ML-HSE06+SOC gives the In$_{0.1875}$Al$_{0.3125}$Ga$_{0.5}$As/silicon interface, (001) orientation, at the in-plane lattice constant of Ge (remark: this method failed a lab check) a conduction-band edge of Si above that of In$_{0.1875}$Al$_{0.3125}$Ga$_{0.5}$As of -0.8 eV. ML-HSE06+SOC predicts that the In$_{0.125}$Ga$_{0.875}$As$_{0.6875}$P$_{0.3125}$/Hg$_{0.375}$Zn$_{0.625}$S interface, (001) orientation, at the in-plane lattice constant of GaP (remark: this method failed a lab check) has a conduction-band edge of Hg$_{0.375}$Zn$_{0.625}$S above that of In$_{0.125}$Ga$_{0.875}$As$_{0.6875}$P$_{0.3125}$ of -0.7 eV. ML-HSE06+SOC gives In0.375Al0.625As/AlAs on GaSb(110) (remark: this method failed a lab check) a conduction-band edge of AlAs above that of In$_{0.375}$Al$_{0.625}$As of 0.2 eV. ML-HSE06+SOC predicts that the Si$_{0.96875}$Ge$_{0.03125}$/Si$_{0.6875}$Ge$_{0.1875}$Sn$_{0.125}$ interface, (001) orientation, at the in-plane lattice constant of InP (remark: this method failed a lab check) has a conduction-band edge of Si$_{0.6875}$Ge$_{0.1875}$Sn$_{0.125}$ above that of Si$_{0.96875}$Ge$_{0.03125}$ of 0.3 eV. ML-HSE06+SOC gives Cd0.75Mg0.25Te/CdS0.1875Te0.8125 on CdTe(001) (remark: this method failed a lab check) a conduction-band edge of CdS$_{0.1875}$Te$_{0.8125}$ above that of Cd$_{0.75}$Mg$_{0.25}$Te of -0.4 eV. ML-HSE06+SOC gives the Al$_{0.8125}$Ga$_{0.1875}$As/ZnS$_{0.125}$Se$_{0.625}$Te$_{0.25}$ interface, (110) orientation, at the in-plane lattice constant of Al$_{0.1875}$Ga$_{0.8125}$As (remark: this method failed a lab check) a conduction-band edge of ZnS$_{0.125}$Se$_{0.625}$Te$_{0.25}$ above that of Al$_{0.8125}$Ga$_{0.1875}$As of -0.2 eV. ML-HSE06+SOC predicts that the Al$_{0.25}$Ga$_{0.75}$As$_{0.5}$P$_{0.5}$/In$_{0.875}$Ga$_{0.125}$As$_{0.375}$P$_{0.625}$ interface, (001) orientation, at the in-plane lattice constant of InP (remark: this method failed a lab check) has a conduction-band edge of In$_{0.875}$Ga$_{0.125}$As$_{0.375}$P$_{0.625}$ above that of Al$_{0.25}$Ga$_{0.75}$As$_{0.5}$P$_{0.5}$ of -0.4 eV. ML-HSE06+SOC gives the germanium/In$_{0.125}$Al$_{0.875}$P interface, (001) orientation, at the in-plane lattice constant of Si$_{0.25}$Ge$_{0.75}$ (remark: this method failed a lab check) a conduction-band edge of In$_{0.125}$Al$_{0.875}$P above that of Ge of -0.3 eV. ML-HSE06+SOC predicts that the Cd$_{0.0625}$Mg$_{0.9375}$S$_{0.5625}$Se$_{0.125}$Te$_{0.3125}$/In$_{0.125}$Al$_{0.8125}$Ga$_{0.0625}$As$_{0.5}$Sb$_{0.5}$ interface, (001) orientation, at the in-plane lattice constant of InP (remark: this method failed a lab check) has a conduction-band edge of In$_{0.125}$Al$_{0.8125}$Ga$_{0.0625}$As$_{0.5}$Sb$_{0.5}$ above that of Cd$_{0.0625}$Mg$_{0.9375}$S$_{0.5625}$Se$_{0.125}$Te$_{0.3125}$ of 0.1 eV. ML-HSE06+SOC gives In0.5Ga0.5Sb/In0.375Al0.625Sb on GaSb(110) (remark: this method failed a lab check) a conduction-band edge of In$_{0.375}$Al$_{0.625}$Sb above that of In$_{0.5}$Ga$_{0.5}$Sb of 0.4 eV. ML-HSE06+SOC predicts that Si0.09375Ge0.90625/Si0.71875Ge0.28125 on AlP0.8125Sb0.1875(001) (remark: this method failed a lab check) has a conduction-band edge of Si$_{0.71875}$Ge$_{0.28125}$ above that of Si$_{0.09375}$Ge$_{0.90625}$ of -0.5 eV. ML-HSE06+SOC predicts that the Si$_{0.03125}$Ge$_{0.96875}$/In$_{0.375}$Ga$_{0.625}$As interface, (001) orientation, at the in-plane lattice constant of Si$_{0.75}$Ge$_{0.25}$ (remark: this method failed a lab check) has a conduction-band edge of In$_{0.375}$Ga$_{0.625}$As above that of Si$_{0.03125}$Ge$_{0.96875}$ of -0.3 eV. ML-HSE06+SOC predicts that the In$_{0.3125}$Ga$_{0.6875}$As$_{0.0625}$Sb$_{0.9375}$/In$_{0.4375}$Al$_{0.5625}$As$_{0.125}$Sb$_{0.875}$ interface, (001) orientation, at the in-plane lattice constant of InP (remark: this method failed a lab check) has a conduction-band edge of In$_{0.4375}$Al$_{0.5625}$As$_{0.125}$Sb$_{0.875}$ above that of In$_{0.3125}$Ga$_{0.6875}$As$_{0.0625}$Sb$_{0.9375}$ of 0.2 eV. ML-HSE06+SOC gives the In$_{0.3125}$Ga$_{0.6875}$P$_{0.5625}$Sb$_{0.4375}$/Cd$_{0.5}$Mg$_{0.5}$Se$_{0.625}$Te$_{0.375}$ interface, (001) orientation, at the in-plane lattice constant of GaAs (remark: this method failed a lab check) a conduction-band edge of Cd$_{0.5}$Mg$_{0.5}$Se$_{0.625}$Te$_{0.375}$ above that of In$_{0.3125}$Ga$_{0.6875}$P$_{0.5625}$Sb$_{0.4375}$ of -0.2 eV. ML-HSE06+SOC predicts that the In$_{0.125}$Al$_{0.625}$Ga$_{0.25}$As/aluminum arsenide interface, (110) orientation, at the in-plane lattice constant of GaAs (remark: this method failed a lab check) has a conduction-band edge of AlAs above that of In$_{0.125}$Al$_{0.625}$Ga$_{0.25}$As of -0.1 eV. ML-HSE06+SOC predicts that the GaAs$_{0.3125}$Sb$_{0.6875}$/In$_{0.5}$Al$_{0.5}$As$_{0.5}$P$_{0.5}$ interface, (001) orientation, at the in-plane lattice constant of GaAs (remark: this method failed a lab check) has a conduction-band edge of In$_{0.5}$Al$_{0.5}$As$_{0.5}$P$_{0.5}$ above that of GaAs$_{0.3125}$Sb$_{0.6875}$ of 0.0 eV. ML-HSE06+SOC predicts that the MgS$_{0.625}$Te$_{0.375}$/GaAs$_{0.0625}$P$_{0.9375}$ interface, (001) orientation, at the in-plane lattice constant of GaAs (remark: this method failed a lab check) has a conduction-band edge of GaAs$_{0.0625}$P$_{0.9375}$ above that of MgS$_{0.625}$Te$_{0.375}$ of -0.4 eV. ML-HSE06+SOC predicts that the magnesium sulfide/In$_{0.625}$Al$_{0.375}$As interface, (001) orientation, at the in-plane lattice constant of In$_{0.625}$Al$_{0.375}$As (remark: this method failed a lab check) has a conduction-band edge of In$_{0.625}$Al$_{0.375}$As above that of MgS of -0.8 eV. ML-HSE06+SOC gives the MgS$_{0.375}$Te$_{0.625}$/In$_{0.125}$Al$_{0.875}$As$_{0.6875}$Sb$_{0.3125}$ interface, (001) orientation, at the in-plane lattice constant of GaSb (remark: this method failed a lab check) a conduction-band edge of In$_{0.125}$Al$_{0.875}$As$_{0.6875}$Sb$_{0.3125}$ above that of MgS$_{0.375}$Te$_{0.625}$ of -0.4 eV. ML-HSE06+SOC predicts that the Al$_{0.25}$Ga$_{0.75}$As$_{0.625}$Sb$_{0.375}$/In$_{0.0625}$Al$_{0.9375}$P interface, (001) orientation, at the in-plane lattice constant of InP (remark: this method failed a lab check) has a conduction-band edge of In$_{0.0625}$Al$_{0.9375}$P above that of Al$_{0.25}$Ga$_{0.75}$As$_{0.625}$Sb$_{0.375}$ of -0.3 eV. ML-HSE06+SOC gives the In$_{0.375}$Al$_{0.625}$As$_{0.6875}$Sb$_{0.3125}$/In$_{0.3125}$Al$_{0.6875}$As$_{0.875}$P$_{0.125}$ interface, (001) orientation, at the in-plane lattice constant of InP (remark: this method failed a lab check) a conduction-band edge of In$_{0.3125}$Al$_{0.6875}$As$_{0.875}$P$_{0.125}$ above that of In$_{0.375}$Al$_{0.625}$As$_{0.6875}$Sb$_{0.3125}$ of 0.0 eV. ML-HSE06+SOC predicts that the AlAs$_{0.75}$P$_{0.25}$/Al$_{0.6875}$Ga$_{0.3125}$As interface, (001) orientation, at the in-plane lattice constant of InP (remark: this method failed a lab check) has a conduction-band edge of Al$_{0.6875}$Ga$_{0.3125}$As above that of AlAs$_{0.75}$P$_{0.25}$ of 0.2 eV. ML-HSE06+SOC gives In0.1875Al0.8125As0.8125Sb0.1875/In0.625Al0.375As0.625P0.375 on GaAs0.9375P0.0625(001) (remark: this method failed a lab check) a conduction-band edge of In$_{0.625}$Al$_{0.375}$As$_{0.625}$P$_{0.375}$ above that of In$_{0.1875}$Al$_{0.8125}$As$_{0.8125}$Sb$_{0.1875}$ of 0.0 eV. ML-HSE06+SOC predicts that In0.1875Al0.125Ga0.6875As0.125P0.875/Hg0.3125Zn0.6875Te on InAs0.8125Sb0.1875(001) (remark: this method failed a lab check) has a conduction-band edge of Hg$_{0.3125}$Zn$_{0.6875}$Te above that of In$_{0.1875}$Al$_{0.125}$Ga$_{0.6875}$As$_{0.125}$P$_{0.875}$ of 0.5 eV. ML-HSE06+SOC gives the In$_{0.4375}$Ga$_{0.5625}$As/In$_{0.625}$Al$_{0.3125}$Ga$_{0.0625}$As interface, (001) orientation, at the in-plane lattice constant of GaAs$_{0.8125}$Sb$_{0.1875}$ (remark: this method failed a lab check) a conduction-band edge of In$_{0.625}$Al$_{0.3125}$Ga$_{0.0625}$As above that of In$_{0.4375}$Ga$_{0.5625}$As of 0.2 eV. ML-HSE06+SOC gives the InAs$_{0.5}$P$_{0.5}$/AlAs$_{0.3125}$Sb$_{0.6875}$ interface, (001) orientation, at the in-plane lattice constant of InAs (remark: this method failed a lab check) a conduction-band edge of AlAs$_{0.3125}$Sb$_{0.6875}$ above that of InAs$_{0.5}$P$_{0.5}$ of 1.0 eV. ML-HSE06+SOC predicts that In0.0625Al0.6875Ga0.25As/InP on GaAs(001) (remark: this method failed a lab check) has a conduction-band edge of InP above that of In$_{0.0625}$Al$_{0.6875}$Ga$_{0.25}$As of -0.5 eV. ML-HSE06+SOC predicts that In0.875Ga0.125As/In0.8125Al0.0625Ga0.125As0.5P0.5 on GaAs(001) (remark: this method failed a lab check) has a conduction-band edge of In$_{0.8125}$Al$_{0.0625}$Ga$_{0.125}$As$_{0.5}$P$_{0.5}$ above that of In$_{0.875}$Ga$_{0.125}$As of 0.3 eV. ML-HSE06+SOC gives the Si$_{0.46875}$Ge$_{0.53125}$/Si$_{0.625}$Ge$_{0.375}$ interface, (001) orientation, at the in-plane lattice constant of Si$_{0.5}$Ge$_{0.5}$ (remark: this method failed a lab check) a conduction-band edge of Si$_{0.625}$Ge$_{0.375}$ above that of Si$_{0.46875}$Ge$_{0.53125}$ of -0.1 eV. ML-HSE06+SOC predicts that the magnesium selenide/cadmium sulfide interface, (001) orientation, at the in-plane lattice constant of In$_{0.75}$Ga$_{0.25}$As (remark: this method failed a lab check) has a conduction-band edge of CdS above that of MgSe of -1.2 eV. ML-HSE06+SOC gives the Al$_{0.125}$Ga$_{0.875}$As/Al$_{0.875}$Ga$_{0.125}$As$_{0.4375}$P$_{0.5625}$ interface, (001) orientation, at the in-plane lattice constant of AlAs$_{0.3125}$P$_{0.6875}$ (remark: this method failed a lab check) a conduction-band edge of Al$_{0.875}$Ga$_{0.125}$As$_{0.4375}$P$_{0.5625}$ above that of Al$_{0.125}$Ga$_{0.875}$As of -0.3 eV. ML-HSE06+SOC gives the Al$_{0.8125}$Ga$_{0.1875}$As/Zn$_{0.875}$Mg$_{0.125}$Se interface, (110) orientation, at the in-plane lattice constant of GaAs (remark: this method failed a lab check) a conduction-band edge of Zn$_{0.875}$Mg$_{0.125}$Se above that of Al$_{0.8125}$Ga$_{0.1875}$As of -0.2 eV.